Output of a DFT surrogate for possibly hypothetical materials (not simulated directly).

We ran ML-r2SCAN+U+rVV10 on RbSnVCl₆ (space group No. 149) and found that its mh* is 3 m0.
When NiIn₂O₅ (space group No. 2) is calculated with ML-r2SCAN+U, the mh* is 3 m0.
When Ac₄TaCrF₁₂ (space group No. 29) is calculated with ML-r²SCAN, the mh* is 14 m0.
When BaErAgSe₃ (space group No. 63) is calculated with ML-r2SCAN+rVV10, the mh* is 0.6 m0.
We ran ML-r2SCAN+U on CuAl₂O₄ (copper aluminate) (space group No. 12) and found that its mh* is 5 m0.
When K₃IBr₂ (space group No. 164) is calculated with ML-r2SCAN+rVV10, the mh* is 2.8 m0.
We ran ML-r2SCAN+rVV10 on Rb₂CuBr₇ (space group No. 139) and found that its mh* is 0.7 m0.
When Rb₆Si₁₀O₂₃ (space group No. 38) is calculated with ML-r²SCAN, the mh* is 12 m0.
When Gd3CuO6 (space group P-1) is calculated with ML-r²SCAN, the mh* is 2.1 m0.
When MgSnSi₄O₁₀ (space group No. 130) is calculated with ML-r²SCAN, the mh* is 6 m0.
We ran ML-r2SCAN+U on Mg₃Mn₂O₈ (space group No. 64) and found that its mh* is 4 m0.
We ran ML-r2SCAN+rVV10 on C₁₄H₁₃BrO₄ (space group No. 2) and found that its mh* is 9 m0.
We ran ML-r2SCAN+rVV10 on Ba3P2 (space group Ia-3) and found that its mh* is 5 m0.
We ran ML-r2SCAN+rVV10, without spin-orbit coupling, averaged at 300 K, over all directions on C₉H₉N₃O₅ (space group No. 215) and found that its average hole effective mass is 11 m0.
When ordered Mg₀.₅Zn₀.₅S (space group No. 26) is calculated with ML-r²SCAN, the mh* is 1.4 m0.
We ran ML-r2SCAN+rVV10 on Na5GeP3 (space group Pnma) and found that its mh* is 1.3 m0.
We ran ML-r2SCAN+rVV10 on MgCo₂S₄ (magnesium cobalt sulfide) (space group No. 227) and found that its mh* is 3 m0.
When Rb₂HfGeO₅ (space group No. 63) is calculated with ML-r²SCAN, the mh* is 2.9 m0.
We ran ML-r2SCAN+U+rVV10 on SrHg₂MnH₈ (space group No. 10) and found that its mh* is 1.2 m0.
When Sr₃Al₄O₉ (space group No. 35) is calculated with an ML model of a calculation of effective masses (r2SCAN on HSE06's structure, without spin-orbit coupling), the average hole effective mass is 11 m0.
We ran ML-r2SCAN+rVV10 on Te₂SeO₇ (space group No. 31) and found that its mh* is 2.5 m0.
We ran ML-r2SCAN+U on Ba₂MnZrO₆ (space group No. 225) and found that its mh* is 2.3 m0.
When Zr₃Tl₁₀W₄O₂₃ (space group No. 185) is calculated with ML-r²SCAN, the mh* is 3.0 m0.
We ran ML-r2SCAN+rVV10, averaged at 300 K on Mn9As2Se6 (space group Pmm2) and found that its average hole effective mass is 1.0 m0.
When Cs₂LiInF₆ (space group No. 225) is calculated with ML-r2SCAN+rVV10, the mh* is 6 m0.
When Ag2AsPTe4 (space group P1) is calculated with ML-r2SCAN+rVV10, the mh* is 0.6 m0.
When BePtSe₃ (space group No. 6) is calculated with ML-r2SCAN+rVV10, the mh* is 0.7 m0.
We ran ML-r2SCAN+rVV10 on K₃Mg₂Br₂F₅ (space group No. 156) and found that its mh* is 2.9 m0.
When MgNiPt₃O₈ (space group No. 166) is calculated with ML-r2SCAN+U, the mh* is 3 m0.
We ran ML-r2SCAN+U on Sr₉CrFe₆O₂₀ (space group No. 65) and found that its mh* is 2.4 m0.
When MgCoIO6 (space group P312) is calculated with ML-r²SCAN, the mh* is 7 m0.
When Mg3BN3 (space group P63cm) is calculated with ML-r²SCAN, the mh* is 2.7 m0.